Estimated by a model fitted to DFT

Task: estimate the ML-estimated HSE06 result for an extra H atom between lattice sites directly beside interstitial Co in wurtzite GaN (remark: shallow levels aren't counted).
Answer: +3/+2 thermodynamic level (from VBM) 0.64 eV